Machine-learning estimates, not calculations

## cubic zinc sulphide, Mg–vacancy complex (MgZn–VS)
estimated HSE06 results
association energy for (Mg_Zn-v_S)²⁺ formed from Mg_Zn⁰ + v_S²⁺ (energy released on pairing): 0.07 eV